Estimates, from a fitted model

ML-estimated bulk modulus [GPa]:
ErNiH3SO7 75
Na3Ca2VN4 (C2/c, monoclinic) 70
CePt2 159
ordered Na0.5Rb1.5RhO3 42.1
Gd3Cr3In2O12 182
NaFe0.5Cu0.5P 44.9
Sm1.9Bi0.1Ir2O7 (Fd-3m, cubic) 200
gallium(I) chloride (GaCl) 17.6
TiFe0.9Sc0.1H1.9 (Cmmm, orthorhombic) 141
La0.63Ca0.37MnO3 153
InGe2HO6 84
I3La3O20Zr4 95
BaCe2MgS5 62
TbPd2Se2 95
AgLaSi2O6 89
La2Mg2BePd8 117